Neural-network predictions for real and hypothetical materials (not first-principles results):

According to ML-r²SCAN+rVV10, monoclinic Hg3SbI3 in Pm has an electron effective mass m* of 0.165 m0.

At the ML-r2SCAN meta-GGA level, monoclinic Al2Sn2O7 in C2/m shows an electron effective mass m* of 0.36 m0.

At the ML-r²SCAN+U level, triclinic BaRaTa4Mo2O16 in P1 shows an electron effective mass m* of 2.10 m0.

According to ML-r²SCAN+rVV10, rhombohedral ordered Rb1.5Li1.5Sb in R-3m has an electron effective mass m* of 0.219 m0.

According to ML-r²SCAN+U, monoclinic Li4CoMn3(PO4)4 in Pm has an electron effective mass m* of 10.0 m0.

According to ML-r2SCAN meta-GGA, RbAgPtF6 in P312 has an electron effective mass m* of 9.6 m0.

According to ML-r²SCAN+U, K3Mn4As2F21 in Cm has an electron effective mass m* of 1.26 m0.

At the ML-r2SCAN meta-GGA level, tetragonal Ba2SrWO6 in I4/m shows an electron effective mass m* of 0.87 m0.

According to ML-r²SCAN+rVV10, rhombohedral BaSrSeS in R3m has an electron effective mass m* of 0.44 m0.

According to ML-r2SCAN meta-GGA, monoclinic Rb2Tm4MgMnSe11 in P21 has an electron effective mass m* of 2.21 m0.

According to ML-r²SCAN+rVV10, Sn2(OH)2Cl6·5H2O in C2/c has an electron effective mass m* of 0.73 m0.

According to ML-HSE06 hybrid DFT, tetragonal FeGa2Al in P42/m has an electron effective mass m* of 0.93 m0.